Machine-learning estimates for materials that may not exist:

When amorphous Pb46Te32Ga22 is calculated with ML-r2SCAN with HSE06's shift (remark: a learned potential made the glass; this method failed a lab check), the estimated optical gap E_opt from Tauc extrapolation is 0.7 eV.
We ran ML-r2SCAN with HSE06's shift on amorphous Ti82Ta11Si7 oxide (remark: a learned potential made the glass; this method failed a lab check) and found that its estimated optical gap E_opt from Tauc extrapolation is 4.1 eV.
When amorphous Ge19Ga6Te56Se19 is calculated with ML-r2SCAN with HSE06's shift (remark: a learned potential made the glass; this method failed a lab check), the estimated optical gap E_opt from Tauc extrapolation is 0.8 eV.
When amorphous Y2O3-SrO (molar ratio 85.2:14.8) is calculated with ML-r2SCAN with HSE06's shift (remark: a learned potential made the glass; this method failed a lab check), the estimated optical gap E_opt from Tauc extrapolation is 5.1 eV.
We ran ML-r2SCAN with HSE06's shift on amorphous P2O5-Al2O3 (molar ratio 65:35) (remark: a learned potential made the glass; this method failed a lab check) and found that its estimated optical gap E_opt from Tauc extrapolation is 7.4 eV.
When amorphous Si50Ge27Sb23 is calculated with ML-r2SCAN with HSE06's shift (remark: a learned potential made the glass; this method failed a lab check), the estimated optical gap E_opt from Tauc extrapolation is 0.7 eV.
When amorphous S53Ge27In20 is calculated with ML-r2SCAN with HSE06's shift (remark: a learned potential made the glass; this method failed a lab check), the estimated optical gap E_opt from Tauc extrapolation is 1.1 eV.
We ran ML-r2SCAN with HSE06's shift on amorphous HfO2-Ga2O3-ZrO2-Al2O3 (molar ratio 46.8:15.8:26.6:10.8) (remark: a learned potential made the glass; this method failed a lab check) and found that its estimated optical gap E_opt from Tauc extrapolation is 5.3 eV.
We ran ML-r2SCAN with HSE06's shift on amorphous P0.91La0.09O0.96N0.96 (remark: a learned potential made the glass; this method failed a lab check) and found that its estimated optical gap E_opt from Tauc extrapolation is 5.2 eV.
When amorphous B2O3-ZnO (molar ratio 56.2:43.8) is calculated with ML-r2SCAN with HSE06's shift (remark: a learned potential made the glass; this method failed a lab check), the estimated optical gap E_opt from Tauc extrapolation is 5.4 eV.
When amorphous HfO2-Sc2O3-Ta2O5 (molar ratio 61.1:22.2:16.7) is calculated with ML-r2SCAN with HSE06's shift (remark: a learned potential made the glass; this method failed a lab check), the estimated optical gap E_opt from Tauc extrapolation is 5.0 eV.
When amorphous Al2O3-SiO2-La2O3-Ta2O5 (molar ratio 53:29.1:10.3:7.7) is calculated with ML-r2SCAN with HSE06's shift (remark: a learned potential made the glass; this method failed a lab check), the estimated optical gap E_opt from Tauc extrapolation is 5.7 eV.
When amorphous TiO2-Nb2O5-La2O3 (molar ratio 60.1:24.5:15.4) is calculated with ML-r2SCAN with HSE06's shift (remark: a learned potential made the glass; this method failed a lab check), the estimated optical gap E_opt from Tauc extrapolation is 4.2 eV.
We ran ML-r2SCAN with HSE06's shift on amorphous Se59Te16Si13B12 (remark: a learned potential made the glass; this method failed a lab check) and found that its estimated optical gap E_opt from Tauc extrapolation is 1.4 eV.
When amorphous SiO2-B2O3-PbO (molar ratio 76.2:19:4.8) is calculated with ML-r2SCAN with HSE06's shift (remark: a learned potential made the glass; this method failed a lab check), the estimated optical gap E_opt from Tauc extrapolation is 6.5 eV.
We ran ML-r2SCAN with HSE06's shift on amorphous Si91Mg6Pt3 oxide (remark: a learned potential made the glass; this method failed a lab check) and found that its estimated optical gap E_opt from Tauc extrapolation is 6.0 eV.